These calculated values have been blurred a little, so none is exact

Formula	Symmetry	Case	Method	Remark	Result
tetragonal strontium titanium trioxide	-	hafnium diffusing interstitially, triply positive, unpaired electrons: 1	approximate r2SCAN	-	migration barrier in all three dimensions 2.61 eV
GaN	P63mc	Zn migration by the vacancy mechanism, wurtzite, on Ga's site, paired with a vacancy of Ga, charge -4	approximate HSE06	The guest and the vacancy have formal charges of one sign, so they may repel, and be kept together only by the definition	migration energy barrier Em parallel to the (0 0 1) plane 2.39 eV
bixbyite scandium sesquioxide	-	gallium diffusing interstitially, triply positive	approximate HSE06	-	migration barrier in all three dimensions 1.26 eV
corundum aluminum(III) oxide	-	chlorine diffusing interstitially, singly positive	approximate HSE06	-	migration barrier in all three dimensions 1.71 eV